Estimates for ideal, clean interfaces

[ML-estimated r2SCAN+rVV10] DyCl₃(001)/YScO₃(001) junction: work of separation (WoS) = 0.9 J/m²
[ML-estimated r2SCAN+rVV10] NiSi(001)/CuBr(110) junction (remark: this method failed a lab check: work of separation): work of separation (WoS) = 1.25 J/m²
[ML-estimated r2SCAN+rVV10] Pd₃Sn(111)/TiAl₃(101) junction: work of separation (WoS) = 3.35 J/m²
[ML-estimated r2SCAN+rVV10] LaRu₂(100)/V(110) junction: work of separation (WoS) = 4.17 J/m²
[ML-estimated r2SCAN+rVV10] I4/mmm In(101) on P4/nmm LaOBr(001) (remark: this method failed a lab check: work of separation): work of separation (WoS) = 0.25 J/m²
[ML-estimated r2SCAN+rVV10] Cr₅B₃(112)/YSi(010) junction: work of separation (WoS) = 3 J/m²
[ML-estimated r2SCAN+rVV10] Fd-3m YIr2(110) on Im-3m Li(100): work of separation (WoS) = 2.75 J/m²
[ML-estimated r2SCAN+rVV10] NbP(103)/Nb₃B₄(101) junction: work of separation (WoS) = 4.3 J/m²
[ML-estimated r2SCAN+rVV10] MnGa(001)/SnSe(100) [Pnma] junction (remark: this method failed a lab check: work of separation): work of separation (WoS) = 1.56 J/m²
[ML-estimated r2SCAN+rVV10] F-43m CdSe(100) on Ima2 Ba2In2O5(100): work of separation (WoS) = 2.28 J/m²
[ML-estimated r2SCAN+rVV10] Ni₂B(110)/Nb(110) junction: work of separation (WoS) = 4.58 J/m²
[ML-estimated r2SCAN+rVV10] Cd(0001)/K₂Pt(110) junction (remark: this method failed a lab check: work of separation): work of separation (WoS) = 0.96 J/m²
[ML-estimated r2SCAN+rVV10] I23 Bi12GeO20(100) on Fm-3m SrO(100): work of separation (WoS) = 0.84 J/m²
[ML-estimated r2SCAN+rVV10] WC(10-11)/PtAl(110) junction: work of separation (WoS) = 4.13 J/m²
[ML-estimated r2SCAN+rVV10] CsPbF₃(100)/BaWO₄(112) junction: work of separation (WoS) = 0.51 J/m²
[ML-estimated r2SCAN+rVV10] Si₃Ge(112) [diamond structure (110)]/BaSiN₂(010) junction: work of separation (WoS) = 0.63 J/m²